Predictions of a model fitted to DFT for real and hypothetical materials.

ML-r²SCAN run on Ba8CaAl12PtO24 (Pm-3m) finished: formation energy = -3.12 eV per atom
ML-r²SCAN run on crystalline Mo₃ScN₄ on an amorphous HfSiO₄ substrate, with 7 O/nm² at the interface (remark: a learned potential made the glass; this method failed a lab check) finished: effective work function of the metal on the dielectric = 5.44 eV